Surrogate-model predictions

rhodium(111) deposited on sodium oxide (111) by ML-predicted r2SCAN+rVV10 (remark: this method failed a lab check: work of separation) -> work of separation (WoS) 0.63 J m⁻²
dimolybdenum carbide (101) deposited on niobium dioxide (100) by ML-predicted r2SCAN+rVV10 (remark: this method failed a lab check: work of separation) -> work of separation (WoS) 2.36 J m⁻²
tungsten carbide (10-10) deposited on monoclinic zirconia(110) by ML-predicted r2SCAN+rVV10 (remark: this method failed a lab check: work of separation) -> work of separation (WoS) 1.3 J m⁻²
P4/mmm FePt(101) on Pnma ZrGe(010) by ML-predicted r2SCAN+rVV10 -> work of separation (WoS) 3.24 J m⁻²
Hf3Te2(001) deposited on copper tantalum sulfide (100) by ML-predicted r2SCAN+rVV10 (remark: this method failed a lab check: work of separation) -> work of separation (WoS) 0.68 J m⁻²
hexagonal cobalt(10-10) deposited on HfSiS(001) by ML-predicted r2SCAN+rVV10 -> work of separation (WoS) 1.76 J m⁻²
arsenic telluride (001) deposited on yttrium tantalate (001) by ML-predicted r2SCAN+rVV10 -> work of separation (WoS) 0.35 J m⁻²
HoHg(110) deposited on AuSn(10-11) by ML-predicted r2SCAN+rVV10 -> work of separation (WoS) 2.11 J m⁻²
Ti5Te4(110) deposited on InSbS3(001) by ML-predicted r2SCAN+rVV10 (remark: this method failed a lab check: work of separation) -> work of separation (WoS) 0.53 J m⁻²
titanium(10-10) deposited on ruthenium dioxide (100) by ML-predicted r2SCAN+rVV10 -> work of separation (WoS) 7.91 J m⁻²
lithium(111) deposited on neodymium monosulfide (100) by ML-predicted r2SCAN+rVV10 -> work of separation (WoS) 0.96 J m⁻²
Fd-3m LaRh2(111) on Pm-3m TiIr3(111) by ML-predicted r2SCAN+rVV10 -> work of separation (WoS) 3.76 J m⁻²
ζ-Fe2N-type dimolybdenum carbide (110) with a strontium(111) overlayer by ML-predicted r2SCAN+rVV10 (remark: this method has passed no lab check, and failed one on pairs that react) -> interfacial cleavage energy 2.26 J m⁻²
wurtzite-type beryllium oxide (11−20) with a ruthenium aluminide (110) overlayer by ML-predicted r2SCAN+rVV10 (remark: this method failed a lab check: a work of adhesion's change between two substrates) -> interfacial cleavage energy 1.05 J m⁻²
sodium(110) deposited on CdZnTe2(112) [zincblende (110)] by ML-predicted r2SCAN+rVV10 (remark: this method failed a lab check: work of separation) -> work of separation (WoS) 0.74 J m⁻²
P63/mmc Mg(0001) on P21/c ZnAs2(100) by ML-predicted r2SCAN+rVV10 (remark: this method failed a lab check: work of separation) -> work of separation (WoS) 0.83 J m⁻²
Pm-3m MgAg(100) on Pnma Pt2Ge3(001) by ML-predicted r2SCAN+rVV10 -> work of separation (WoS) 2.27 J m⁻²
Im-3m Li(110) on R-3c Cr2O3(0001) by ML-predicted r2SCAN+rVV10 (remark: this method failed a lab check: work of separation) -> work of separation (WoS) 3.49 J m⁻²
Im-3m Ir3Ge7(110) on Fm-3m Mg2Si(110) by ML-predicted r2SCAN+rVV10 (remark: this method failed a lab check: work of separation) -> work of separation (WoS) 1.84 J m⁻²
tantalum(100) deposited on molybdenum diselenide (0001) by ML-predicted r2SCAN+rVV10 (remark: this method failed a lab check: work of separation) -> work of separation (WoS) 1.76 J m⁻²
tantalum hemicarbide (01-11) deposited on silver gallium telluride (110) by ML-predicted r2SCAN+rVV10 (remark: this method failed a lab check: work of separation) -> work of separation (WoS) 1.65 J m⁻²
palladium monotelluride (10-10) deposited on zinc germanium arsenide (101) by ML-predicted r2SCAN+rVV10 (remark: this method failed a lab check: work of separation) -> work of separation (WoS) 0.53 J m⁻²
Pm-3m AuZn(111) on Pnnm PtO2(010) by ML-predicted r2SCAN+rVV10 (remark: this method failed a lab check: work of separation) -> work of separation (WoS) 3.02 J m⁻²
Fm-3m Pt(111) on P-4m2 AlInP2(100) [zincblende (110)] by ML-predicted r2SCAN+rVV10 (remark: this method failed a lab check: work of separation) -> work of separation (WoS) 3.21 J m⁻²
nickel(111) deposited on diniobium carbide (100) by ML-predicted r2SCAN+rVV10 -> work of separation (WoS) 3.59 J m⁻²
scandium monosilicide (111) deposited on Sr3SnO(100) by ML-predicted r2SCAN+rVV10 -> work of separation (WoS) 1.34 J m⁻²
niobium ditelluride (20-1) deposited on gold(111) by ML-predicted r2SCAN+rVV10 -> work of separation (WoS) 0.93 J m⁻²
molybdenum diphosphide (010) deposited on magnesium bromide (0001) by ML-predicted r2SCAN+rVV10 (remark: this method failed a lab check: work of separation) -> work of separation (WoS) 0.21 J m⁻²
copper(111) deposited on Ba2ZnAs2(010) by ML-predicted r2SCAN+rVV10 (remark: this method failed a lab check: work of separation) -> work of separation (WoS) 1.09 J m⁻²
niobium-germanium(100) deposited on ScAlN2(010) [wurtzite (10-10)] by ML-predicted r2SCAN+rVV10 (remark: this method failed a lab check: work of separation) -> work of separation (WoS) 3.35 J m⁻²
Co2AlSi2(0001) deposited on Ni3Sn4(20-1) by ML-predicted r2SCAN+rVV10 -> work of separation (WoS) 2.71 J m⁻²
MnPd(001) deposited on Sr3P4(100) by ML-predicted r2SCAN+rVV10 (remark: this method failed a lab check: work of separation) -> work of separation (WoS) 2.26 J m⁻²